Estimated by a model fitted to DFT

With ML-HSE06, we obtain for the complex formed by strontium substituting for gallium and potassium substituting for gallium in 3C-GaP a binding energy (positive if they attract) (Fermi level at the valence band's top) of 0.69 eV. With estimated HSE06, we obtain for the complex formed by an interstitial iron atom and gallium substituting for tin in rutile SnO₂ (#136) a binding energy (positive if they attract) (Ga_Sn(-1) + Fe_i(+1) → Ga_Sn–Fe_i(0)) of 0.88 eV. Calculations on the complex formed by indium substituting for zirconium and chlorine substituting for oxygen in monoclinic ZrO₂ (#14) with surrogate HSE06 yield a binding energy (positive if they attract) (Fermi level at the conduction band's bottom) of 0.9 eV. Calculations on the complex formed by a vacant silicon site and carbon substituting for oxygen in zircon-type HfSiO₄ with ML-HSE06 yield a binding energy (positive if they attract) (C_O(+3) + v_Si(-1) → C_O–v_Si(+2)) of 8.63 eV. Calculations on the complex formed by an interstitial carbon atom and a vacant indium site in bixbyite In₂O₃ (#206) with ML-estimated HSE06 yield a binding energy (positive if they attract) (between neutral defects) of 5.73 eV. Calculations on the complex formed by an interstitial hydrogen atom and germanium substituting for silicon in 4H-SiC with ML-estimated HSE06 yield a binding energy (positive if they attract) (Ge_Si(0) + H_i(+1) → Ge_Si–H_i(+1)) of 0.14 eV. With ML-estimated HSE06, we obtain for the complex formed by a substitutional tin atom and a substitutional scandium atom in diamond cubic Si (#227) a binding energy (positive if they attract) (Sc_Si(+1) + Sn_Si(0) → Sc_Si–Sn_Si(+1)) of 0.49 eV. Calculations on the complex formed by a vacant zirconium site and aluminum substituting for zirconium in ordered Hf₀.₅Zr₀.₅O₂ (#7) (ordered arrangement of the alloy atoms) with surrogate HSE06 yield a binding energy (positive if they attract) (Al_Zr(-1) + v_Zr(-2) → Al_Zr–v_Zr(-3)) of 0.64 eV. With surrogate HSE06, we obtain for the complex formed by an interstitial nickel atom and a substitutional phosphorus atom in C (#227) a binding energy (positive if they attract) (P_C(0) + Ni_i(-1) → P_C–Ni_i(-1)) of 2.24 eV. With ML-estimated HSE06, we obtain for In on Hf's site next to La on Hf's site in monoclinic HfO2 (P21/c) a binding energy (positive if they attract) (In_Hf(0) + La_Hf(0) → In_Hf–La_Hf(0)) of 1.25 eV. Calculations on the complex formed by germanium substituting for boron and carbon substituting for nitrogen in cubic BN with ML-predicted HSE06 yield a binding energy (positive if they attract) (C_N(0) + Ge_B(+1) → C_N–Ge_B(+1)) of 0.59 eV. With ML-HSE06, we obtain for the complex formed by an interstitial nitrogen atom and an interstitial beryllium atom in indium gallium zinc oxide InGaZnO₄ (#10) (ordered arrangement of the alloy atoms) a binding energy (positive if they attract) (Be_i(+2) + N_i(+2) → Be_i–N_i(+4)) of -1.26 eV.